ScS$_{2}$ has an ML-estimated incompressibility of approximately 92 GPa.

At ambient conditions the ML-estimated bulk modulus of Mn$_{3}$CoSi$_{2}$C is 162 GPa.

RbNOF$_{2}$ datasheet
ML-estimated polycrystalline bulk modulus (typ.): 14.8 GPa

Mg$_{3}$Sb$_{1.4925}$Bi$_{0.3483}$Sm$_{0.1492}$Te$_{0.01}$ is described by an ML-estimated bulk modulus B of 39.5 GPa.

What's the ML-estimated polycrystalline bulk modulus of TaNiB? It's 250 gigapascals.

The ML-estimated bulk modulus shown by SrCa$_{2}$V$_{2}$O$_{8}$ is 88 GPa.

Near room temperature, the ML-estimated volume modulus of SeSi is 21.2 gigapascals.

Quick answer: AlTe has a room-temperature ML-estimated bulk modulus K of 27.3 gigapascals.

The room-temperature ML-estimated bulk modulus B of orthorhombic Ho$_{4}$P$_{9}$Ir$_{13}$ (Pmmn, #59) comes to 256 GPa.